Surrogate-model predictions

- R-3m Ti5Al2C3(0001) on P-6m2 TaN(10-11): ML-estimated r²SCAN+rVV10 interfacial work of separation 4.11 J/m²
- I41md TaP(001) on P63/mcm Hf5Si3(0001): ML-estimated r²SCAN+rVV10 interfacial work of separation 4.28 J/m²
- P-3m1 Sb₂Te(0001) on a Pna2₁ ZnSiN₂(010) substrate: ML-estimated r²SCAN+rVV10 (remark: this method failed a lab check: work of separation) interfacial work of separation 0.61 J/m²
- P63/mmc Ti2AlN(0001) on Immm LiC(011): ML-estimated r²SCAN+rVV10 (remark: this method failed a lab check: work of separation) interfacial work of separation 2.53 J/m²
- P6₃/mmc Hf(10-10) on a R-3c Ni₃C(01-12) substrate: ML-estimated r²SCAN+rVV10 interfacial work of separation 4.56 J/m²
- R-3m CaCN₂(01-12) on a F-43m TiPtGe(110) substrate: ML-estimated r²SCAN+rVV10 interfacial work of separation 1.17 J/m²
- P63/mmc Ti2GaN(0001) on Pnma Nb2C(201): ML-estimated r²SCAN+rVV10 interfacial work of separation 4.52 J/m²
- Im-3m W(110) on a P6₃/mmc Tb(10-10) substrate: ML-estimated r²SCAN+rVV10 interfacial work of separation 3.35 J/m²